Calculated results with some random noise added

Formula; Space group; System; Theory; Remark; Result
hafnium zirconate (HfZrO4); Pc; substitutional La on the Hf site adjacent to interstitial H, ordered alloy structure; approximate HSE; -; binding energy (positive if they attract) (between neutral defects) 4.22 eV
2H-tungsten(IV) selenide; -; Se monovacancy adjacent to interstitial H; approximate HSE; -; binding energy (positive if they attract) (v_Se(-1) + H_i(0) → v_Se–H_i(-1)) 1.82 eV
m-hafnium(IV) oxide; -; substitutional N on the O site; approximate HSE; "the host may rearrange around N_O(+6); N_O(+6) may not be converged; N_O(+5) may not be converged"; transition level above valence band (+6/+5) 0.07 eV
tetragonal strontium titanium trioxide; I4/mcm; Ti monovacancy adjacent to interstitial H; approximate HSE; "sensitive to the host's soft mode; the perfect host can distort, which the reference lacks; v_Ti can rearrange into a lower defect"; binding energy (positive if they attract) (v_Ti(-4) + H_i(+1) → v_Ti–H_i(-3)) 1.19 eV
diamond cubic elemental silicon; Fd-3m; Au substitutional adjacent to a Sb substitutional; approximate HSE; -; binding energy (positive if they attract) (Au_Si(-1) + Sb_Si(+1) → Au_Si–Sb_Si(0)) 0.79 eV
C54 titanium disilicide; -; migration of the B interstitial; approximate r²SCAN; -; migration barrier (along [1 1 0]) 2.56 eV
InGaZnO4; P2/m; Zn on Ga's site next to Zn on Ga's site, an ordered alloy; approximate HSE; -; transition level above valence band (-1/-2) 1.6 eV
YOF; R-3m; Mg migration by the interstitial mechanism, rhombohedral, charge +2; approximate HSE; The lowest form's or the saddle's largest moves, in the smaller cell and then in HSE06, add up to over 0.8 Å, so HSE06's value is less sure; migration barrier (in all three dimensions) 3.25 eV
alpha-aluminum(III) oxide; -; substitutional Y on the Al site adjacent to an Al monovacancy; approximate HSE; "Y_Al–v_Al can rearrange into a lower defect; v_Al can rearrange into a lower defect"; binding energy (positive if they attract) (between neutral defects) 1.31 eV
rocksalt magnesium monoxide; -; Mg monovacancy adjacent to interstitial H; approximate HSE; -; binding energy (positive if they attract) (v_Mg(-2) + H_i(-1) → v_Mg–H_i(-3)) -0.74 eV
carbon (C); Fd-3m; As substitutional adjacent to a C vacancy; approximate HSE; -; binding energy (positive if they attract) (As_C(+1) + v_C(-2) → As_C–v_C(-1)) 10.76 eV
zincite (zinc monoxide); -; Zn monovacancy adjacent to interstitial H; approximate HSE; -; binding energy (positive if they attract) (v_Zn(-1) + H_i(+1) → v_Zn–H_i(0)) 2.09 eV